# Machine-learning estimates for real and hypothetical materials (not calculations)

[ML-r2SCAN meta-GGA] Ca3PdZn8 (R3m, no. 160): E_coh = 2.12 eV per atom
[ML-r2SCAN meta-GGA] Ba2AgBi4Si3 (P-4m2, no. 115): universal anisotropy index A^U = 0.84